crystal	space group	functional	remark	highest phonon wavenumber at q = 0 (without LO–TO splitting) [cm⁻¹]
SrEuF5	C2/c, No. 15	ML-r2SCAN meta-GGA	without LO-TO splitting	453